# Neural-network predictions for materials that may not exist (not first-principles results)

With ML-r²SCAN+rVV10 shifted to the HSE06 gap, we obtain for KTlSnTeS₂ [P1̄] a theoretical maximum power conversion efficiency of a 0.5 μm thick solar cell from direct absorption of 16 %.

Calculations on Ba₂MgO₃ [Immm] with ML-r²SCAN shifted to the HSE06 gap yield a theoretical maximum power conversion efficiency of a 0.5 μm thick solar cell from direct absorption of 0 %.

Calculations on BiGa3O6 [P1] with ML-r²SCAN shifted to the HSE06 gap + SOC yield a theoretical maximum power conversion efficiency of a 0.5 μm thick solar cell from direct absorption of 0 %.

With ML-r²SCAN+rVV10 shifted to the HSE06 gap, we obtain for CsFrLi₄Sb₂ [Pmm2] a theoretical maximum power conversion efficiency of a 0.5 μm thick solar cell from direct absorption of 21 %.

With ML-r²SCAN+rVV10 shifted to the HSE06 gap, we obtain for PaBe₂Cl₈ [C2/m] a theoretical maximum power conversion efficiency of a 0.5 μm thick solar cell from direct absorption of 0 %.

Calculations on Ca18H24N6NiAs4 [C2] with ML-r²SCAN+rVV10 shifted to the HSE06 gap yield a theoretical maximum power conversion efficiency of a 0.5 μm thick solar cell from direct absorption of 18 %.

With ML-r²SCAN shifted to the HSE06 gap, we obtain for Ag₂ScInS₄ [I4̄] a theoretical maximum power conversion efficiency of a 0.5 μm thick solar cell from direct absorption of 7 %.

Calculations on BaCa3Ge2 [Pmc21] with ML-r²SCAN shifted to the HSE06 gap yield a theoretical maximum power conversion efficiency of a 0.5 μm thick solar cell from direct absorption of 21 %.

Calculations on O₁₀H₁₀HgI₂N₄ [P1̄] with ML-r²SCAN+rVV10 shifted to the HSE06 gap yield a theoretical maximum power conversion efficiency of a 0.5 μm thick solar cell from direct absorption of 0 %.

Calculations on RuPS [P2₁/c] with ML-r²SCAN shifted to the HSE06 gap yield a theoretical maximum power conversion efficiency of a 0.5 μm thick solar cell from direct absorption of 19 %.

With ML-r²SCAN shifted to the HSE06 gap + SOC, we obtain for ordered K₀.₅Na₀.₅PbGe [Pmna] a theoretical maximum power conversion efficiency of a 0.5 μm thick solar cell from direct absorption of 6 %.

Calculations on RbCd2AcF8 [I-4m2] with ML-r²SCAN shifted to the HSE06 gap yield a theoretical maximum power conversion efficiency of a 0.5 μm thick solar cell from direct absorption of 0 %.